Output of a DFT surrogate for possibly hypothetical materials (not calculations)

When diffusion of interstitial Zn in Zn12BMo3N15 (Pmn2_1, no. 31) (ion charge: 2, path: the easiest) is calculated with ML-r2SCAN on a learned potential's paths, the migration energy ΔEm is 0.33 eV. We ran ML-r2SCAN on a learned potential's paths on Al migration by the vacancy mechanism in ScAl3 (P63/mmc) (path: the easiest) and found that its migration energy ΔEm is 0.86 eV. When diffusion of interstitial Ba in BaSe (Fm-3m, no. 225) (ion charge: 2, path: the easiest) is calculated with ML-r2SCAN+rVV10 on a learned potential's paths, the migration energy ΔEm is 0.77 eV. When Bi migration by the interstitial mechanism in Bi3SbAs2 (Cmc21) (charge: 3, path: the easiest) is calculated with ML-r2SCAN+rVV10 on a learned potential's paths, the migration energy ΔEm is 0.37 eV. We ran ML-r2SCAN on a learned potential's paths on Hf migration by the vacancy mechanism in Mg3Hf5B8 (P-3m1) (path: the easiest) and found that its migration energy ΔEm is 3.27 eV. We ran ML-HSE06 on a learned potential's paths on Na vacancy diffusion in Cs2Na12S7 (P-3, no. 147) (ion charge: 2, path: the easiest) and found that its migration energy ΔEm is 0.46 eV. When Be vacancy diffusion in Be3WN4 (P-3m1, no. 164) (ion charge: 2, path: the easiest) is calculated with ML-r2SCAN on a learned potential's paths, the migration energy ΔEm is 1.37 eV. When diffusion of interstitial In in ScInGa6P8 (C222, no. 21) (ion charge: 3, path: the easiest) is calculated with ML-r2SCAN on a learned potential's paths, the migration energy ΔEm is 0.71 eV.